Machine-learning estimates for materials that may not exist (not first-principles results)

Hf3Be on amorphous HfO2 / ML-r²SCAN (remark: a learned potential made the glass; this method failed a lab check) / effective work function 3.5 eV
amorphous HfSiO4/AlSc interface / ML-r²SCAN (remark: a learned potential made the glass; this method failed a lab check) / effective work function 3.7 eV
Cr3Cu on amorphous Al2O3 / ML-r²SCAN (remark: a learned potential made the glass; this method failed a lab check) / effective work function 4.0 eV
amorphous HfO2/CuSi interface, with 4.5 interfacial O atoms per nm² / ML-r²SCAN (remark: a learned potential made the glass; this method failed a lab check) / effective work function 4.1 eV